According to ML-DFT-r2SCAN, Ni₂CuB₂ in #164 has an imaginary dielectric function ε_2 (interband only) at 5 eV of 7.92.
According to ML-DFT-r2SCAN, GdMgPt in #189 has an imaginary dielectric function ε_2 (interband only) at 5 eV of 7.12.